Surrogate-model predictions

| formula | functional | W$_{sep}$ [J m⁻²] |
|---|---|---|
| Fd-3m YPt2(111) on Fm-3m Cu(111) | ML-r2SCAN+rVV10 | 3.12 |
| B2 PrMg(110) covered by L12 VIr$_{3}$(110) | ML-r2SCAN+rVV10 | 4.38 |
| tetragonal BaO$_{2}$(001) covered by rock-salt MgO(100) | ML-r2SCAN+rVV10 | 0.49 |
| P-3m1 MgAl2C2(0001) on I41/amd CaCrO4(101) | ML-r2SCAN+rVV10 | 1.2 |